Estimates, from a fitted model

# ML-estimated lattice thermal conductivity [W/(m K)]; ML-estimated heat of formation [eV/at.]; ML-estimated atomic volume [Å³]
Sr6CaCd5As8 | 1.3 -0.97 26.9
CuAsTe2 | 1.7 -0.08 25.2
Ge0.1Pb0.9S | 0.79 -0.48 26.1
Ca2Si3Pd (P6/mmm) | 4.4 -0.66 20.8
TiSO (P-3m1) | 3.9 -2.32 15.10
ZnSn0.99Si0.01As2 | 10 -0.24 25.0
As4Ca5Cd4Sb2 | 1.3 -0.87 25.8
Al12Gd3Ru4 | 4.9 -0.62 17.01